ML estimates for materials that may not exist (not simulated directly).

compound & method & remark & per-atom formation energy [eV/atom] \\
\hline
amorphous Ge27Sb16Te25Se32 & ML-r2SCAN+D3 & a learned potential made the glass & -0.07 \\